Surrogate-model predictions

Within ML-predicted r2SCAN+rVV10, orthorhombic yttrium borate (100)/tetragonal InGaSb2(100) [zincblende (110)] is found to have an interface separation energy of 0.91 J/m^2.

Within ML-predicted r2SCAN+rVV10, face-centered cubic platinum(100)/hexagonal Pt2B(0001) is found to have an interface separation energy of 3.94 J/m^2.

Within ML-predicted r2SCAN+rVV10, tetragonal tantalum tetratelluride (100)/tetragonal Ti5Si4(101) is found to have an interface separation energy of 1.71 J/m^2.

trigonal thulium oxysulfide (01-11)/tetragonal XeIF7(001) was studied in ML-predicted r2SCAN+rVV10, where its interface separation energy equals 0.47 J/m^2.

Pm-3m SrMg(111) on Fm-3m TiC(100) was studied in ML-predicted r2SCAN+rVV10, where its interface separation energy equals 1.65 J/m^2.

Within ML-predicted r2SCAN+rVV10, tetragonal Zr2Ni(110)/orthorhombic dimolybdenum carbide (010) is found to have an interface separation energy of 4.71 J/m^2.

rhombohedral bismuth(0001)/hexagonal tungsten diboride (0001) was studied in ML-predicted r2SCAN+rVV10, where its interface separation energy equals 1.59 J/m^2.

cubic cobalt disilicide (111)/hexagonal molybdenum disulfide (0001) was studied in ML-predicted r2SCAN+rVV10 (remark: this method failed a lab check: work of separation), where its interface separation energy equals 0.37 J/m^2.

Within ML-predicted r2SCAN+rVV10, delafossite PtCoO2(11-20)/orthorhombic copper diselenide (001) is found to have an interface separation energy of 1.36 J/m^2.

hexagonal gallium(II) sulfide (0001)/trigonal GST(0001) was studied in ML-predicted r2SCAN+rVV10, where its interface separation energy equals 0.22 J/m^2.

Pt3Sn(111) deposited on niobium disilicide (0001) was studied in ML-predicted r2SCAN+rVV10 (remark: this method has passed no lab check, and failed one on pairs that react), where its work of interfacial separation per unit area equals 3.78 J/m^2.

Within ML-predicted r2SCAN+rVV10, Fm-3m Rb2Te(110) on R-3m RbHoO2(0001) is found to have an interface separation energy of 0.18 J/m^2.